| crystal | symmetry | case | method | remark | result |
|---|---|---|---|---|---|
| Al2CoSi7W2(010) | C2/m | - | ML-DFT (r2SCAN) | - | ΔE_H* (r2SCAN) -0.47 eV |
| K2Mg2AsP | P4mm | - | ML-r2SCAN+rVV10 | - | estimated band gap 2.01 eV |
| Sc6P5 | C2/m | (001) surface | an ML model of the study of adsorption in HSE06+D4 (starting from r2SCAN's structures) | - | HSE06+D4 adsorption energy of hydrogen -1.07 eV |
| HfZrTeAs | Fmmm | - | ML-r2SCAN+rVV10 | - | estimated band gap 0.00 eV |
| La2Cu4AsP3 | C2/m | - | ML-DFT (r2SCAN) | - | G 50 GPa |
| V6Ga2C | Immm | - | ML-DFT (r2SCAN) | - | estimated band gap 0.00 eV |
| Sr3Ag2S4 | R-3m | Sr migration by the interstitial mechanism, charge: 2, path: the easiest | ML-HSE06 on a learned potential's paths | - | migration barrier 0.98 eV |
| orthorhombic RuAs2(010) on orthorhombic Ta3N5(110) | - | - | ML-r2SCAN+rVV10 | this method failed a lab check | ideal work of separation 1.07 J/m^2 |
| TmMoO4Cl | C2/m | (001) surface | an ML model of the study of adsorption in HSE06+D4 (starting from r2SCAN's structures) | - | energy of adsorption of CO from the D4-corrected HSE06 hybrid functional -0.48 eV |
| AgPb/a-ZrO2 | - | - | ML-DFT (r2SCAN) | a learned potential made the glass | rigid work of separation 0.24 J/m^2 |
| amorphous C75Zn25 | - | - | ML-DFT (r2SCAN) | a learned potential made the glass | ΔE_form 0.26 eV atom⁻¹ |
| CaMo2O7 | P21/c | - | ML-DFT (r2SCAN) | - | electron effective mass m* 7.9 m0 |